Approximate values from a learned model for materials that may not exist.

Task: estimate the ML-r²SCAN+rVV10 result for the (10-14) surface of RbPbF3 in R3c.
Answer: surface energy 0.29 J/m2

Q: What does ML-HSE06 on a learned potential's paths give for migration of the O vacancy in Mn2CrO5 in P2/c (ion charge: -2, path: the easiest)?
A: The migration barrier is 0.93 eV.

Q: What does ML-HSE06+SOC give for the interface of InAs1−xSbx (x = 0.25) with In0.0625Al0.6875Ga0.25Sb, strained to GaSb (110) (remark: this method failed a lab check)?
A: The hole barrier from the first layer into the second is -0.09 eV.

Task: estimate the ML-r²SCAN with HSE06 band edges result for a vacancy on the Zn sublattice in Zn3Ga2Si3S12 in P63 (at the chemical potential limit most favorable to the defect) (remark: further charges may be stable).
Answer: formation energy with Fermi level in mid gap 0.68 eV

Task: estimate the ML model of an optimally tuned hybrid with spin-orbit coupling result for B2AlTe3 in C2/m.
Answer: predicted band gap 2.11 eV

Task: estimate the ML-r²SCAN+rVV10 with HSE06 band edges result for a Cs2PtC2(10-10)/Rb2PtS2(011) junction.
Answer: valence offset (film less substrate) 0.90 eV

Task: estimate the ML-r²SCAN+rVV10 result for a neutral vacancy on the Te sublattice in Mg7Zn2As2Te6 in P-4m2 (Te-rich limit).
Answer: formation energy 3.89 eV

Task: estimate the ML-r²SCAN+rVV10 result for Sc2Tl2Ge2Se9 in R-3m.
Answer: electron effective mass 0.60 m_e

Q: What does ML-r²SCAN give for Ni5Pd2 in Ibam?
A: The bulk modulus is 195 GPa.

Q: What does ML-r²SCAN give for Ca2Au4Pd3In in P-4m2?
A: The plasma frequency is 4.42 eV.

Task: estimate the ML-r²SCAN+rVV10 result for P4/nmm NdOCl(001) on Cmc21 BaMgF4(010) (remark: this method failed a lab check).
Answer: work of separation 0.41 J/m²

Task: estimate the ML-HSE06+SOC result for the interface of Co with Si, strained to Si0.5Ge0.5 (001) (remark: this method failed a lab check).
Answer: hole barrier from the first layer into the second -0.11 eV

Q: What does ML-r²SCAN+rVV10 give for Zn5SnHgP2O12 in P31m?
A: The bulk modulus is 97 GPa.

Task: estimate the ML-HSE06 result for B11H32C11N3O3 in R3.
Answer: predicted band gap 5.83 eV

Q: What does ML-r²SCAN with HSE06's shift give for a-Al23Ge14.1O62.8 (remark: a learned potential made the glass; this method failed a lab check)?
A: The predicted Tauc gap is 4.61 eV.

Task: estimate the ML-r²SCAN result for CaEr3O2N2 in Cmmm (remark: 4f levels left out).
Answer: predicted band gap 0.00 eV